formula	symmetry	system	method	remark	result
As2 Ga4 N1 P1	#64	S-for-P substitution (SP)	ML-HSE	further charges may be stable	(1+/0) donor level above the valence band 0.83 eV
Au2 Pt6 Sb1 Sr2	#38	-	ML-r²SCAN	-	formation energy per atom -0.63 eV atom⁻¹
O6 Sr2 Ti1 Zr1	#65	-	ML-r2SCAN+U	-	hole effective mass mp* 2.07 mₑ
Pb2SeO4	Pbam	(010) surface, from the bulk band edges	ML-r²SCAN	-	IP 5.34 eV
Ag1 Cl6 Rb2 Sb1 (3 2 1) surface	#225	-	ML-r2SCAN+rVV10	-	surface energy per unit area 0.26 J/m²
AlxGa1−xN (x = 0.75)/InxAl1−xN (x = 0.125) heterostructure, strained to GaN (10−10)	-	-	ML-HSE06 + SOC	this method failed a lab check	conduction band offset of In0.125Al0.875N with respect to Al0.75Ga0.25N -0.28 eV
Sm2HgO4	Cm	-	ML-HSE	4f levels left out	predicted VBM–CBM gap 3.58 eV
amorphous Ga0.6Ta0.4O1.9 on top of 4H-SiC	-	-	ML-r2SCAN with hybrid band edges	a learned potential made the glass; this method failed a lab check	conduction band discontinuity (Ga0.6Ta0.4O1.9 minus 4H-SiC) 0.30 eV
NbN on ZnS(110)	-	-	ML-r²SCAN	-	interface energy E_int 0.42 J/m²
single-layer Sb2Te3 contacted by CuZn(110)	-	-	ML-r2SCAN+rVV10 with HSE06 band edges	this method failed a lab check	Schottky barrier to the conduction band -0.29 eV
crystalline Ni3Mo on an amorphous HfSiO4 substrate, with 7 O/nm² at the interface	-	-	ML-r²SCAN	a learned potential made the glass	work per unit area to separate the interface without relaxation 1.50 J/m²
Ge3 N4 Zn3	#3	neutral N-site vacancy (VN), N-rich growth conditions	ML-r²SCAN	-	E_f 1.72 eV